1. Li3Pd4Sn11 [No. 38]: ML-r2SCAN resistivity ρ at 300 K 42 μΩ-cm
2. InTa2Se4 [No. 44], (100) face: ML-r2SCAN work function Φ 4.3 eV
3. C49-structured TiSi2(111) covered by Li(110): ML-r2SCAN+rVV10 (remark: this method failed a lab check) interfacial cleavage energy 1.9 J/m2
4. Zr3Ti2Co4Rh6 [No. 121], (105) face: ML-r2SCAN work function Φ 4.1 eV
5. V12Mo3C14 [No. 193], (11-22) face: ML-BEEF-vdW, on RPBE's structures E_ads(H) from BEEF-vdW -0.5 eV
6. β-FeGaO3/β-Al0.25In0.25Ga1.5O3 interface grown on β-Ga2O3(010): an ML model of a dielectric-dependent hybrid + spin-orbit coupling (remark: this method failed a lab check) band offset VBM(β-FeGaO3) − VBM(β-Al0.25In0.25Ga1.5O3) 0.1 eV
7. amorphous SiO2/HfO2 stack with an oxide layer whose cations are 75% sodium and 25% samarium: ML-r2SCAN (remark: a learned potential made the glass; this method failed a lab check; the HfO2 is largely crystalline) threshold-voltage change (ΔVTH) -1.36 V
8. CdSiAs2 [I-42d], (110) surface, from the bulk band edges: ML-HSE06 ionization energy 5.3 eV